# Estimates from a network trained on simulations for materials that may not exist

With ML-r2SCAN, we obtain for AgNaO2 in #47 an elastic modulus c66 of 42 GPa.

Calculations on CaZr2Fe3 in P4/mmm with ML-r2SCAN yield an elastic modulus c66 of 35 GPa.

With ML-r2SCAN, we obtain for YCoGa in #74 an elastic modulus c66 of 48 GPa.

Calculations on Li3FeO3 in #1 with ML-r2SCAN+U yield an elastic modulus c66 of 51 GPa.